# Approximate values from a learned model for possibly hypothetical materials (not first-principles results)

Mg3Zr14Sn3Au4 (space group P4/mmm) by ML-r²SCAN => elastic constant (C11) 166 GPa
Na15Fe3Co2P10O40 (space group P1) by ML-r²SCAN+U => elastic constant (C11) 117 GPa
CuIn2Te2S2 (space group P4/mmm) by ML-r²SCAN+rVV10 => elastic constant (C11) 65 GPa
V2Pd3 (space group Cmcm) by ML-r²SCAN => elastic constant (C11) 254 GPa